ML-DFT (r2SCAN) predicts that Al4Ru2Y3 (No. 12) has a minimum plasma frequency of 2.16 eV. ML-hybrid DFT (HSE06) predicts that the C14H16Li2F6N6O8S2 (100) surface (No. 12) (from the bulk band edges) has an electron affinity of 1.97 eV.